# ML estimates for real and hypothetical materials

trigonal Ce₈CuHgPbO₂₀ in P3, No. 143, calculated at 300 K by ML-r2SCAN meta-GGA -> phonon thermal conductivity of the isotopically pure crystal 2.43 W/(m·K)
orthorhombic Sr₄SiTeS in I2₁2₁2₁, No. 24, calculated at 300 K by ML-r2SCAN+rVV10 -> phonon thermal conductivity of the isotopically pure crystal 1.30 W/(m·K)
orthorhombic SrSn₂Te₃ in Pmc2₁, No. 26, calculated at 300 K by ML-r2SCAN+rVV10 -> phonon thermal conductivity of the isotopically pure crystal 0.68 W/(m·K)
orthorhombic Y₂OSe₂ in Pnma, No. 62, calculated at 300 K by ML-r2SCAN meta-GGA -> phonon thermal conductivity of the isotopically pure crystal 3.20 W/(m·K)
tetragonal MgZnSnO₄ in P4₁22, No. 91, temperature: 300 by ML-r2SCAN meta-GGA -> isotopically pure average lattice thermal conductivity at 300 K (r2SCAN, BTE) 15.9 W/(m·K)
trigonal Cd₃MgSb₂O₉ in P-3m1, No. 164, calculated at 300 K by ML-r2SCAN meta-GGA -> phonon thermal conductivity of the isotopically pure crystal 4.3 W/(m·K)
orthorhombic ordered Sn₀.₅Ge₀.₅Se in Pmc2₁, No. 26 by ML-r2SCAN meta-GGA -> isotopically pure average lattice thermal conductivity at 300 K (r2SCAN, BTE) 1.90 W/(m·K)
cubic BaSrYSbO₆ in F-43m, No. 216, calculated at 300 K by ML-r2SCAN meta-GGA -> phonon thermal conductivity of the isotopically pure crystal 2.09 W/(m·K)
ScSb15O24 in Pm, at 300 K by ML-r2SCAN meta-GGA -> phonon thermal conductivity of the isotopically pure crystal 1.02 W/(m·K)
rhombohedral Mg₃Sc₄N₆ in R-3m, No. 166, calculated at 300 K by ML-r2SCAN meta-GGA -> phonon thermal conductivity of the isotopically pure crystal 11.8 W/(m·K)
K14Si7Bi2O24 in Cmc21, at 300 K by ML-r2SCAN meta-GGA -> phonon thermal conductivity of the isotopically pure crystal 0.74 W/(m·K)
triclinic AgCrSF₄ in P-1, No. 2, calculated at 300 K by ML-r2SCAN+U -> phonon thermal conductivity of the isotopically pure crystal 1.79 W/(m·K)
tetragonal AgAlI₄ in P-42c, No. 112, calculated at 300 K by ML-r2SCAN+rVV10 -> phonon thermal conductivity of the isotopically pure crystal 0.36 W/(m·K)
Cu6SnMoS8 in F-43m, at 300 K by ML-r2SCAN meta-GGA -> phonon thermal conductivity of the isotopically pure crystal 6.3 W/(m·K)
orthorhombic MgGeN₂ (magnesium germanium nitride) in Pna2₁, No. 33, temperature: 300 by ML-r2SCAN meta-GGA -> isotopically pure average lattice thermal conductivity at 300 K (r2SCAN, BTE) 73 W/(m·K)
LiAsO3 in C2/c, at 300 K by ML-r2SCAN meta-GGA -> phonon thermal conductivity of the isotopically pure crystal 2.17 W/(m·K)
monoclinic GeSi₈As₇ in P2/m, No. 10, temperature: 300 by ML-r2SCAN meta-GGA -> isotopically pure average lattice thermal conductivity at 300 K (r2SCAN, BTE) 27.1 W/(m·K)
monoclinic LiAgCdSnSe₂S₂ in C2, No. 5, temperature: 300 by ML-r2SCAN meta-GGA -> isotopically pure average lattice thermal conductivity at 300 K (r2SCAN, BTE) 1.42 W/(m·K)
monoclinic Rb₂CaUTe₄ in P2/m, No. 10, calculated at 300 K by ML-r2SCAN+rVV10 -> phonon thermal conductivity of the isotopically pure crystal 1.72 W/(m·K)
triclinic LaBi₂O₄At in P-1, No. 2 by ML-r2SCAN+rVV10 -> isotopically pure average lattice thermal conductivity at 300 K (r2SCAN, BTE) 2.61 W/(m·K)
monoclinic Ba₂Cd₃Ge₅S₅O₅ in P2, No. 3, calculated at 300 K by ML-r2SCAN meta-GGA -> phonon thermal conductivity of the isotopically pure crystal 1.01 W/(m·K)
tetragonal RbIn₄As₃Te₂ in P-4m2, No. 115, calculated at 300 K by ML-r2SCAN+rVV10 -> phonon thermal conductivity of the isotopically pure crystal 1.79 W/(m·K)
LaCd3As3 in Pnma by ML-r2SCAN+rVV10 -> isotopically pure average lattice thermal conductivity at 300 K (r2SCAN, BTE) 1.21 W/(m·K)
orthorhombic HfGeS₄ in Amm2, No. 38 by ML-r2SCAN+rVV10 -> isotopically pure average lattice thermal conductivity at 300 K (r2SCAN, BTE) 9.8 W/(m·K)
SrHg2Se3 in Cc by ML-r2SCAN+rVV10 -> isotopically pure average lattice thermal conductivity at 300 K (r2SCAN, BTE) 0.292 W/(m·K)
Rb7ScMoO12 in Cm, at 300 K by ML-r2SCAN meta-GGA -> phonon thermal conductivity of the isotopically pure crystal 0.72 W/(m·K)
monoclinic Sr₂GeSe₄ in P2₁, No. 4, temperature: 300 by ML-r2SCAN+rVV10 -> isotopically pure average lattice thermal conductivity at 300 K (r2SCAN, BTE) 0.55 W/(m·K)
tetragonal Al₄BiSb₃ in I4/m, No. 87 by ML-r2SCAN meta-GGA -> isotopically pure average lattice thermal conductivity at 300 K (r2SCAN, BTE) 17.0 W/(m·K)
Sc4SeS5 in C2/m by ML-r2SCAN meta-GGA -> isotopically pure average lattice thermal conductivity at 300 K (r2SCAN, BTE) 5.2 W/(m·K)
cubic ordered In₀.₁₂₅Ga₀.₈₇₅Sb in F-43m, No. 216, calculated at 300 K by ML-r2SCAN+rVV10 -> phonon thermal conductivity of the isotopically pure crystal 21.8 W/(m·K)
tetragonal BaClF (barium fluorochloride) in P4/nmm, No. 129, calculated at 300 K by ML-r2SCAN meta-GGA -> phonon thermal conductivity of the isotopically pure crystal 2.90 W/(m·K)
hexagonal Cs₄ZnP₂ in P-62m, No. 189, calculated at 300 K by ML-r2SCAN+rVV10 -> phonon thermal conductivity of the isotopically pure crystal 0.61 W/(m·K)